# Learned estimates of DFT results for known or invented materials

ML-r²SCAN+rVV10 predicts that K3SmSb2 (Ibam) has an incompressibility of 16.6 GPa.

ML-r²SCAN predicts that CaMg7Si14Hg8Ge2N32 (P-1) has an incompressibility of 172 GPa.